Estimated by a model fitted to DFT

When Be (0001) deposited on ZrH2 (101) is calculated with estimated r2SCAN+rVV10, the work of separation is 2.72 J/m².